# Values estimated by a neural network for materials that may not exist (not calculations)

- amorphous Si35La34Sc31 oxynitride with 30% N: an ML model of a learned potential volumetric mass density 4.56 g/cm^3
- Y2Si2O7 (C2/m), Mg on Y's site, in the growth that favours it most: ML-r2SCAN with HSE06 band edges (remark: further charges may be stable) energy of defect formation with the Fermi level at the gap centre 0.16 eV
- Bi2GeO5(110) with a Cu(100) overlayer: ML-r2SCAN+rVV10 (remark: this method failed a lab check) W_sep 0.99 J/m^2
- body-centered cubic Au, isolated Al solute atom: ML-r²SCAN impurity solution energy relative to its pure element -0.86 eV
- Ag2ZnAl2MgSe6 (Cc), carriers: holes: ML-HSE06 with spin-orbit coupling where it matters, averaged at 300 K, over all directions HSE06 mean hole effective mass mh* 1.09 m0
- BaS (Fm-3m), S vacancy: ML-r2SCAN+rVV10 with HSE06 band edges (remark: further charges may be stable) (0/+) donor level above the valence band 2.95 eV
- 39.9In2O3·39.2HfO2·12.6SnO2·8.4WO3 glass: ML-r2SCAN with HSE06's shift (remark: a learned potential made the glass; this method failed a lab check) estimated optical gap E_opt from Tauc extrapolation 3.29 eV
- Bi2Te3Se5S (R-3m): ML-r2SCAN+rVV10 effective mass of a hole (m*h) 0.39 m0
- Ge/Si0.78125Ge0.21875 interface, coherently strained to (110)-oriented Ge: ML-HSE06 + spin-orbit coupling (remark: this method failed a lab check) valence band step from the second layer to the first layer 0.46 eV
- (1 1 0)-oriented W3V6Nb2La6O34 surface (P41): ML-r²SCAN ionization potential 4.13 eV
- (1 3 0)-oriented InGaSr2O5 surface (Pnma): ML-r²SCAN surface energy σ 1.23 J/m^2
- Cd2ZnS3 (Cc), S on Zn's site: ML-HSE06 (remark: further charges may be stable) (0/+) donor level above the valence band 0.80 eV